Source of all values: a machine-learned model estimating the named method's output, not calculations or measurements. Some random noise has been added.

If you need the pairing energy for neutral defects (positive if bound) for Co in an interstitial position complexed with Fe in an interstitial position (Co(i)–Fe(i)) in zinc-blende Si0.5Ge0.5 (ordered alloy phase), estimated DFT-HSE06 gives 0.9 eV.
For bismuth occupying one Si site at the TiRu/Si(001) interface (remark: an idealized interface), estimated DFT-r2SCAN gives the bulk-to-interface segregation energy as about -1.29 eV.
As for molybdenum at a substitutional site next to zirconium at a substitutional site in diamond-cubic germanium (Fd3̄m, cubic), the binding energy Eb (neutral defects, > 0 is attractive) with estimated DFT-HSE06 comes out at 1.34 eV.
We report the estimated DFT-r2SCAN segregation energy per atom (most stable interface position minus a position inside the semiconductor) for interstitial vanadium located at the Ge(001)/Sc0.9Si0.1O1.55 boundary (remark: an idealized interface; a learned potential made the glass) as -3.4 eV.
As for Ba incorporated on the Ge sublattice next to an interstitial F atom in zinc-blende Si0.5Ge0.5 (F-43m, ordered alloy phase), the binding energy (positive if they attract) (between neutral defects) with estimated DFT-HSE06 comes out at 1.6 eV.
The estimated DFT-r2SCAN number for the interfacial work of separation (both surfaces relaxed, impurity retained by the one that binds it more strongly) of Ti2N(101) coated with Ag(001), with boron at a coverage of 0.40 ML at the boundary (remark: not checked against measurements) is 2.2 J/m².
This section concerns an interstitial cobalt atom where Er meets Si(001) (remark: an idealized interface), whose interface segregation energy (lowest-energy interface site minus semiconductor bulk site) in estimated DFT-r2SCAN is about -2.56 eV.
Using estimated DFT-r2SCAN, we find that the dopant segregation energy (positive if the dopant prefers the semiconductor interior to every interface site) for the La0.8Si0.2O1.6/Si(001) interface with the Na_i defect (remark: an idealized interface; a learned potential made the glass) is about -1.64 eV.
[estimated DFT-r2SCAN] The energy of segregation (dopant at the optimal interface site minus dopant in the semiconductor) for beryllium at a site normally held by Ge placed at the TaN (rock salt)-on-Ge(111) interface (remark: an idealized interface) is -1.10 eV.
Entry for an extra sulfur atom between lattice sites at the interface of ZrOs on Si(001) (remark: an idealized interface): estimated DFT-r2SCAN dopant segregation energy (positive if the dopant prefers the semiconductor interior to every interface site) = -2.07 eV.
As for the complex formed by an Au interstitial defect and P replacing Ca (Au<sub>i</sub>–P<sub>Ca</sub>) in calcium difluoride (Fm-3m), the binding energy E<sub>b</sub> (positive if bound) for neutral defects with estimated DFT-HSE06 comes out at 4.6 eV.
Note on the C interstitial next to La replacing Ca in cubic calcium fluoride: pair binding energy (positive = bound) for neutral pair from neutral constituents with estimated DFT-HSE06 is 4.7 eV.
The estimated DFT-HSE06 number for the binding energy (isolated defects minus complex) for neutral defects of Ag on B's site next to P on N's site in h-BN (P63/mmc) is 3.0 eV.
For reference, the estimated DFT-r2SCAN segregation energy (energy change on moving the dopant from inside the semiconductor to its most stable interface site) for interstitial tantalum at the interface between LaRh2 and SiGe(001) (remark: an idealized interface) is about -2.0 eV.
